According to ML-r2SCAN and HSE06, LaYCrO6 (P-1) has a total (electronic + ionic) dielectric constant of 14.4.
According to ML-r2SCAN+rVV10 and HSE06, orthorhombic Ca3CdO4 (Pmmn) has a total (electronic + ionic) dielectric constant of 9.0.
At the ML-r2SCAN level, orthorhombic La2Al4O9 (Pbam) shows a total (electronic + ionic) dielectric constant of 14.6.
According to ML-r2SCAN, orthorhombic BaCdV2O7 (Pnma) has a total (electronic + ionic) dielectric constant of 11.8.
According to ML-r2SCAN, monoclinic Si3CO4 (C2/c) has a total (electronic + ionic) dielectric constant of 4.74.
According to ML-r2SCANh, triclinic Na8P8O24·6H2O (P-1) has a total (electronic + ionic) dielectric constant of 5.31.
At the ML-HSE06 level, CNAS (Ca3Al3NbSi2O14) shows a total (electronic + ionic) dielectric constant of 16.9.
At the ML-r2SCAN level, tetragonal Ca8Tl2PN9 (P42mc) shows a total (electronic + ionic) dielectric constant of 18.2.